Surrogate-model predictions

estimated r2SCAN+rVV10 predicts that the GaSb(110) (F-43m)/Li3NbO4(110) (I-43m) interface has a work of separation (WoS) of 0.5 J m-2.